Estimated by a model fitted to DFT

1. GaAs, Ba-vacancy pair (BaGa–VAs): estimated HSE06 hybrid DFT binding energy Eb for neutral pair from neutral constituents (positive = bound) 2.48 eV
2. α-Al₂O₃ [R3̄c], Zn-O pair (Zn(Al)–Oᵢ): ML-predicted HSE06 hybrid DFT binding energy Eb for neutral pair from neutral constituents (positive = bound) 1.16 eV
3. α-quartz SiO2 [P3221], B on Si's site next to Br on O's site: surrogate HSE06 hybrid DFT binding energy Eb for neutral pair from neutral constituents (positive = bound) 6.53 eV
4. beta-Ga₂O₃, Si-Cu pair (Si(Ga)–Cuᵢ): surrogate HSE06 hybrid DFT binding energy Eb for Fermi level at the host's own trapped hole's level (positive = bound) -1.96 eV
5. rutile TiO2 [P42/mnm], Li on Ti's site next to Y on Ti's site: ML-predicted HSE06 hybrid DFT binding energy Eb for neutral pair from neutral constituents (positive = bound) 0.86 eV
6. argutite (GeO₂), C-Li pair (CGe–LiGe): ML-estimated HSE06 hybrid DFT binding energy Eb for C(Ge)× + Li(Ge)′′ ⇌ (C(Ge)–Li(Ge))′′ (positive = bound) 1.1 eV
7. alpha-SnO [P4/nmm], Al-Sc pair (AlSn–ScSn): ML-HSE06 hybrid DFT binding energy Eb for neutral pair from neutral constituents (positive = bound) 0.65 eV
8. baddeleyite-type HfO₂, P-Ta pair (PO–TaHf): ML-predicted HSE06 hybrid DFT binding energy Eb for Fermi level at the host's own trapped hole's level (positive = bound) -1.36 eV
9. ordered Hf₀.₅Zr₀.₅O₂ [Pc], La-vacancy pair (LaZr–VHf), ordered alloy: ML-HSE06 hybrid DFT binding energy Eb for La(Zr)′ + v(Hf)′′′′ ⇌ (La(Zr)–v(Hf))′′′′′ (positive = bound) -0.1 eV
10. GaN, Cl-Sc pair (ClN–ScGa): estimated HSE06 hybrid DFT binding energy Eb for Cl(N)× + Sc(Ga)× ⇌ (Cl(N)–Sc(Ga))× (positive = bound) 0.26 eV
11. Si, S-Cr pair (S(Si)–Crᵢ): surrogate HSE06 hybrid DFT binding energy Eb for S(Si)× + Crᵢ× ⇌ (S(Si)–Crᵢ)× (positive = bound) 1.4 eV
12. Si₂N₂O [Cmc2₁], Li-vacancy pair (LiSi–VSi): estimated HSE06 hybrid DFT binding energy Eb for Fermi level at the valence band maximum (positive = bound) 2.02 eV